# Learned estimates of DFT results for materials that may not exist

Formula & Symmetry & Method & Remark & Highest optical phonon frequency at Γ [cm^-1] \\
\hline
RaGdGaO4 & Cmce & ML-DFT (r2SCAN) & without LO-TO splitting & 721 \\
NaTiO(BO$_{3}$) & Pnma, #62 & ML-DFT (r2SCAN) & without LO-TO splitting & 1430 \\
Na3SiBSe2O9 & P-1 & ML-DFT (r2SCAN) & without LO-TO splitting & 1179 \\
Ca$_{2}$MgAsP & Cmc2$_{1}$, #36 & ML-r2SCAN+rVV10 & without LO-TO splitting & 341 \\
AcTbHf$_{2}$Sb$_{2}$O$_{12}$ & P312, #149 & ML-hybrid DFT (HSE06) & without LO-TO splitting & 717 \\
barium zincate & Pna2$_{1}$, #33 & ML-DFT (r2SCAN) & without LO-TO splitting & 586 \\
BaGa2B2O7 & Cmcm & ML-DFT (r2SCAN) & without LO-TO splitting & 1352 \\
Rb$_{8}$Zn$_{8}$SbAs$_{7}$ & P2$_{1}$3, #198 & ML-r2SCAN+rVV10 & without LO-TO splitting & 255 \\
C$_{12}$H$_{9}$N$_{5}$PtS$_{2}$ & P$\bar{1}$, #2 & ML-r2SCAN+rVV10 & without LO-TO splitting & 3349 \\
NaSr7V3Sb7O28 & P63 & ML-DFT (r2SCAN) & without LO-TO splitting & 777 \\
Nb$_{5}$InAgS$_{10}$ & C2/m, #12 & ML-r2SCAN+rVV10 & without LO-TO splitting & 398 \\
Cs$_{12}$Ni$_{6}$Bi$_{3}$SbP$_{8}$ & P$\bar{1}$, #2 & ML-DFT (r2SCAN) & without LO-TO splitting & 475 \\
Na$_{2}$GeS$_{3}$ & Cc, #9 & ML-r2SCANh & without LO-TO splitting & 433 \\
AcTe4O8 & P-1 & ML-r2SCAN+U & without LO-TO splitting & 728 \\
KVCl$_{4}$·2H$_{2}$O & C2/c, #15 & ML-r2SCAN+U & without LO-TO splitting & 3594 \\
CsGaS$_{2}$ & C2/c, #15 & ML-HSEsol & without LO-TO splitting & 403 \\